We used a machine-learned model to estimate what the named method would give for every value below; these are not calculations or measurements. Some random noise has been added.

The ML-r2SCAN+rVV10 prediction for the impurity-modified work of separation of the Rh(111)/olivine-type BeAl2O4(100) interface with 2/3 ML of H (remark: this method failed a lab check: a work of adhesion's change between two substrates) is about 1.3 J/m².
Within ML-r2SCAN+rVV10, the relaxed work of adhesion for Bi(0001) bonded to niobium monoxide-type NbO(110) with Cl at a dose of 1.3e15 cm^-2 in between (remark: this method has passed no lab check, and failed one on pairs that react) comes to 1.18 J/m2.
When Cu(111) on lithium niobate-type LiTaO3(10-10) with H impurities at 7.1e14 cm⁻² where the two meet (remark: not checked against measurements) is treated with ML-r2SCAN, the work of adhesion (energy per area to part the interface into relaxed surfaces, leaving the impurity where the energy is lower) is 0.3 J/m².
Property: relaxed work of separation (impurity left on the energetically preferred surface); system: an overlayer of Cd(0001) on polar orthorhombic hafnia-type HfO2(110) with 6.2e14 Si atoms per square centimetre at the buried interface (remark: not checked against measurements); ML-r2SCAN value: about 0.58 J/m².
For the work of separation (relaxed separated slabs minus the joined interface, per unit area, with the impurity on its preferred side) of a layer of CuZn(110) on a substrate of Zr-ended 211 MAX-type Zr2SnC(0001) with B at an areal density of 4.1 nm^-2 sandwiched between them (remark: not checked against measurements), ML-r2SCAN yields about 3.61 J/m².
The value we adopt for the ML-r2SCAN work of adhesion (energy per area to part the interface into relaxed surfaces, leaving the impurity where the energy is lower) of the Ga(010)/AlF3(10-10) (rhombohedral trifluoride structure) junction incorporating C at 5.8 atoms per nm² (remark: not checked against measurements) is 0.2 J/m².
